# Learned estimates of DFT results for materials that may not exist

Pt(001)/YF3(111); ML-r2SCAN+rVV10 with HSE06 band edges; n-type Schottky barrier: 5.18 eV
ordered Zr0.125Ti0.875N (Fm-3m); ML-r²SCAN; ΔH_f: -1.92 eV per atom
ordered In0.125Al0.875N (Cm), aluminum vacancy (Va(Al)) diffusion, ion charge: 3, path: the easiest; ML-HSE06 on a learned potential's paths; barrier height for migration: 2.26 eV
a-ZrO2–NbW interface; ML-r²SCAN (remark: a learned potential made the glass; this method failed a lab check); WF_eff: 3.93 eV
In0.8125Al0.1875As0.625Sb0.375/GaSb0.875As0.125 interface, (110) orientation, at the in-plane lattice constant of GaSb; ML-HSE06 + spin-orbit coupling (remark: this method failed a lab check); CBO (GaAs0.125Sb0.875 relative to In0.8125Al0.1875As0.625Sb0.375): 0.27 eV
Li5Al4 (P-3m1); ML-r2SCAN+rVV10; shear elastic modulus: 38.2 GPa
PtAs2Se4 homobilayer; ML-r2SCAN+rVV10 (remark: this method failed a lab check); W_sep: 0.349 J/m²
LaNi2GeAs (P4/nmm), (112) surface; an ML model of the study of adsorption in HSE06+D4 (starting from r2SCAN's structures); adsorption energy of chlorine from HSE06 with the D4 dispersion correction: -1.98 eV
ordered Sn0.5Si0.5O2 (110) surface (Cmmm); ML-r²SCAN; γ_surf: 1.19 J/m²
Ba3Sc2O5Br2 (I4/mmm); ML-HSE06+D3; predicted energy gap: 5.28 eV
Ta3Mn3Te4Ir5Pt3 (R3m); ML-HSE06; predicted energy gap: 0.00 eV
Cu6GeSi (Fm-3m), (111) surface; ML-RPBE; γ_surf: 0.84 J/m²
orthorhombic InS(010)/cubic SrTiO3(100) interface; ML-r2SCAN+rVV10 (remark: this method failed a lab check); ideal work of separation: 0.74 J/m²
WIr5Ga4 (P4/mmm); ML-r²SCAN; predicted energy gap: 0.00 eV
1L GaTe contacted by AuAl2(111); ML-r2SCAN+rVV10; work of adhesion W_adh for rigid separation: 0.44 J/m²
NbPt2Ag2 (C2/m); ML-r²SCAN; plasma frequency ω_p: 4.09 eV
Zn2Cu4InGe3 (P-4m2); ML-r²SCAN; predicted energy gap: 0.00 eV
Cs2Al2Hg3Cl4F8 (Pna21); ML-r2SCAN+rVV10; m_h*: 5.6 m_e
amorphous Al86Li14 oxide; ML-r2SCAN+rVV10 (remark: a learned potential made the glass); Young's modulus: 144 GPa
Ca23ZrW7PoO48 (001) surface (P-1); ML-r²SCAN; ionization potential (IP): 3.95 eV
La2W2N5 (P4/mmm); ML-r²SCAN; plasma frequency ω_p: 3.98 eV
SnNbO3N (P2_1); ML-HSE06; static dielectric constant ε_0: 26.4
Zn3Sb2Rh2O11 (C2/c); ML-r2SCAN0; static dielectric constant ε_0: 9.6
La3Hf2Zr16Ga33Ni3 (C2/m); ML-r²SCAN; ΔH_f: -0.66 eV per atom
a-Ga14Te56S30; ML-r2SCAN with HSE06's shift (remark: a learned potential made the glass; this method failed a lab check); predicted Tauc band gap: 0.63 eV
Pb0.5Sr0.5TiO3/Sr0.5Ba0.5TiO3 interface, (001) orientation, at the in-plane lattice constant of NaTaO3; an ML model of a dielectric-dependent hybrid + spin-orbit coupling (remark: this method failed a lab check); VBO (Sr0.5Pb0.5TiO3 relative to Ba0.5Sr0.5TiO3): 0.92 eV
CoCuHgSnTe4 (I-4), iodine interstitial (I(i)); an ML model of the study of a defect (r2SCAN, against HSE06's band edges) (remark: further charges may be stable); defect formation energy (DFE) with E_F at the center of the band gap, under defect-favoring growth conditions: 2.45 eV
Tm2Al3Si2 (C2/m); ML-r²SCAN (remark: 4f levels left out); predicted energy gap: 0.00 eV
amorphous In42Zn22Sb19Sn17 oxide; ML-r²SCAN (remark: a learned potential made the glass); DC dielectric constant: 15.3
Ti7Mn16CuSi8 (P4/mmm); ML-HSE06; predicted energy gap: 0.00 eV
FeGe14F12 (P3); ML-HSE06; predicted energy gap: 1.72 eV
a-(Y2O3)0.96(Ga2O3)0.04; ML-r²SCAN (remark: a learned potential made the glass); DC dielectric constant: 18.0